Estimates, from a fitted model

Each compound, then its ML-estimated in-plane lattice constant [Å]
DyCoNi (Fd-3m): 6.9
Ho4P3 (I-43d): 8.4
EuCo1.94Ni0.06P2 (I4/mmm): 3.78
InAu5P (P4/mmm): 4.44
Ag6W2BrO7F3 (P3m1): 6.9
Sr0.94Os0.16Fe3.84Sb12.08 (Im-3): 9.5
PrNiAl0.6Sn0.4 (F-43m): 7.8
V6Pd7Sn16 (Fm-3m): 7.7